# Estimates from a network trained on simulations for materials that may not exist

## ScAgPtZn (I-4m2)
ML-DFT (r2SCAN) results
elastic stiffness C33: 167 GPa

## AuScO3 (No. 160)
ML-PBEsol+U results
elastic stiffness C33: 266 GPa

## U2PtLi (No. 123)
ML-DFT (r2SCAN) results
elastic stiffness C33: 107 GPa

## Y2AlCu4SiSn2 (C2)
ML-DFT (r2SCAN) results
elastic stiffness C33: 157 GPa

## NaSbO3 (No. 167)
ML-DFT (r2SCAN) results
elastic stiffness C33: 241 GPa

## GdLaO2 (No. 166)
ML-DFT (r2SCAN) results
elastic stiffness C33: 199 GPa

## Mg5Ag4Zr (No. 123)
ML-DFT (r2SCAN) results
elastic stiffness C33: 86 GPa

## La6ZnGe2S14 (No. 143)
ML-DFT (r2SCAN) results
elastic stiffness C33: 101 GPa

## YLu7Sn4S4 (C2)
ML-DFT (r2SCAN) results
elastic stiffness C33: 129 GPa

## Sr8Mn3PuS16 (No. 139)
ML-r2SCAN+U results
elastic stiffness C33: 100 GPa

## TiMoRh6 (No. 38)
ML-DFT (r2SCAN) results
elastic stiffness C33: 492 GPa

## Sr2CoTlO5 (No. 4)
ML-r2SCAN+U results
elastic stiffness C33: 122 GPa